Machine-learning estimates for materials that may not exist (not simulated directly).

We ran an ML model of a learned potential on amorphous As-Ge-S-Ga (28 at.% Ge, 24 at.% S and 14 at.% Ga, balance As) and found that its density is 4.33 g/cm³.